Compound & Space group & Case & Theory & Remark & Result \\
\hline
Ca3Ni2Ir2Sb4 & P-3m1 & - & ML-r2SCAN meta-GGA & - & spectral width of the hyperbolic regime 0.14 eV \\
In$_3$AlS$_4$ & I-42m & - & ML-HSE06 hybrid DFT & - & estimated smallest direct band-gap energy E$_g$,dir 1.4 eV \\
amorphous Si42Na34Mn14Te10 oxide & - & - & ML-r2SCAN with HSE06's shift & a learned potential made the glass; this method failed a lab check & index of refraction (n) for 633 nm light 1.65 \\
Hf$_3$ZrSc$_3$TaGa$_{24}$ & P4/mmm & - & ML-r2SCAN meta-GGA & - & reflectance (λ = 550 nm) 61 % \\
K$_3$IrO$_5$ & C2/m & - & ML-r2SCAN shifted to the HSE06 gap & - & RI at 589 nm (along c) 2.3 \\
K$_2$Zn$_3$Se$_4$ & C2/c & - & ML-r2SCAN meta-GGA & - & reflectance in the transparent region below the gap 0.14 \\
YAlS$_3$ & C2/c & T = 300 K & ML-r2SCAN+rVV10 & - & median v$_g$ (heat carriers) 2.7 km/s \\
TmAu (110) on a titanium dioxide (110) (P4$_2$/mnm) substrate & - & - & ML-r2SCAN+rVV10 with HSE06 band edges & this method failed a lab check; 4f levels left out & p-type Schottky barrier height 3.0 eV \\
Pr$_2$SiO$_4$(CO$_3$) & P-1 & T = 300 K & ML-r2SCAN meta-GGA & - & lattice component of thermal diffusivity 1.3 mm²/s \\
Sr2Ge3 & Pbam & - & ML-r2SCAN meta-GGA & - & position of the lowest plasmon resonance 13 eV \\
Si14H15N3O3 & P-1 & - & ML-r2SCAN+rVV10 shifted to the HSE06 gap & - & ideal solar cell efficiency for a 0.5 μm thick absorber with direct absorption only 3 % \\
Sr3Al8Ga2O18 & P42nm & - & ML-r2SCAN meta-GGA & - & Young modulus 139 GPa \\
interface of Ga$_{0.375}$In$_{0.625}$As with Al$_{0.8125}$Ga$_{0.1875}$As$_{0.5625}$P$_{0.4375}$ grown on In$_{0.375}$Al$_{0.625}$As(001) & - & - & ML-HSE06 + spin-orbit coupling & - & estimated band gap of In$_{0.625}$Ga$_{0.375}$As 0.6 eV \\
Cs$_2$TaO$_3$F & P-3 & - & ML-r2SCAN meta-GGA & - & E$_{CB2}$ − E$_{CB1}$ 0.5 eV \\
B$_{10}$Mg$_{6}$N$_{14}$Zn & P2 & - & ML-r2SCAN meta-GGA & - & atomization energy per atom 5.8 eV/atom \\
CeSb$_2$O$_4$I & P4/mmm & - & ML-r2SCAN meta-GGA & - & vibrational free energy F$_{vib}$ at T = 200 K 26 meV atom⁻¹ \\